These calculated values have been blurred a little, so none is exact

o-hafnium oxide (space group Pca21, no. 29), pair made of a N dopant on an O site and an O vacancy by approximate HSE06 (remark: N_O–v_O(+5) may not be converged; a level of N_O–v_O may be missing) -> transition level (5+/3+) above Ev 0.67 eV
alpha-Al2O3 (space group R-3c), Mg on Al's site next to a vacancy of O by approximate HSE06 -> pairing energy (Mg_Al (q = -1) + V_O (q = +1) → (Mg_Al–V_O) (q = 0), isolated defects minus complex) 0.8 eV
4H-silicon carbide, pair made of a B dopant on a C site and a Mg dopant on a Si site by approximate HSE06 (remark: B_C–Mg_Si can rearrange into a lower defect) -> double acceptor level (−/2−) above Ev 2.08 eV